Surrogate-model predictions

wurtzite GaN, Li occupying one Ga site in the first coordination shell of one Ag atom in place of a host Ga atom; surrogate HSE06 (remark: shallow levels aren't counted); (0/-1) level measured from the valence band maximum 1.01 eV
monoclinic ZrO2, As at a site normally held by O and the La_Zr substitutional defect side by side; ML-estimated HSE06 (remark: shallow levels aren't counted); position of the +4/+2 level above the VBM 2.01 eV
bixbyite In2O3, Mn_i defect and a single Si atom replacing In on neighbouring sites; ML-HSE06 (remark: shallow levels aren't counted); (+4/+3) level measured from the valence band maximum 1.06 eV
SiGe, ordered as zinc blende (the real alloy is random), first-neighbour pair formed by substitutional P on the Si site and interstitial Na; ML-estimated HSE06 (remark: shallow levels aren't counted); transition level above valence band (+2/0) 0.82 eV
bixbyite Y2O3, Be on Y's site next to interstitial Cu; ML-HSE06; binding energy (attraction positive) for Be_Y(-1) + Cu_i(+1) → Be_Y–Cu_i(0) 1.27 eV
ZnTe (F-43m), W migration by the interstitial mechanism, zinc-blende, charge 0; ML-r2SCAN; migration barrier 0.83 eV
Si2N2O (Cmc21), Ca on Si's site next to P on Si's site; estimated HSE06 (remark: shallow levels aren't counted); thermodynamic 0/-1 level above the valence band 1.71 eV
β-Si3N4, nearest-neighbor pair of a silicon atom at an interstitial site and calcium replacing a silicon atom; ML-estimated HSE06 (remark: shallow levels aren't counted); +2/+1 level, VBM-referenced 0.84 eV
monoclinic Ga2O3, interstitial H directly beside a single Li interstitial; surrogate HSE06; complex binding energy, H_i(+1) + Li_i(+1) → H_i–Li_i(+2) -0.23 eV
monoclinic HfO2, Be_Hf–V_Hf pair, q = -6; surrogate r2SCAN; diffusion barrier 1.82 eV
TaN (P-6m2), I on the N site paired with a N vacancy, WC-type; ML-estimated r2SCAN; kinetic barrier to long-range diffusion 5.07 eV
rhombohedral LaAlO3, Be on Al's site next to interstitial Be; ML-HSE06; pair binding energy for a Fermi level at the valence band's top 0.07 eV
silicon, one Be atom in an interstitial position and interstitial H side by side; ML-predicted HSE06; pair binding energy (Be_i(0) + H_i(+1) → Be_i–H_i(+1)) 1.75 eV
GaSb (F-43m), Ca on interstitial sites carrying total charge +2, zinc-blende; estimated r2SCAN; migration barrier 1.25 eV
ZnSe (F-43m), Be_Zn bound to a nearest-neighbour Zn vacancy [-2], zinc-blende; surrogate r2SCAN; activation energy for migration 1.47 eV
2H-WS2 (P63/mmc), F on S's site next to interstitial Fe; surrogate HSE06 (remark: shallow levels aren't counted); +1/0 level, VBM-referenced 1.09 eV